These calculated values have been blurred a little, so none is exact

diamond cubic Si in Fd-3m, one C atom in place of a host Si atom as a nearest neighbour of one In atom in place of a host Si atom; approximate HSE06; binding energy of the complex formed via C_Si(0) + In_Si(0) → C_Si–In_Si(0): 0.21 eV
4H-SiC, Cl on C's site next to a vacancy of C; approximate HSE06 (remark: Cl_C–v_C(+5) may not be converged); complex binding energy, Cl_C(+3) + v_C(+2) → Cl_C–v_C(+5): -1.9 eV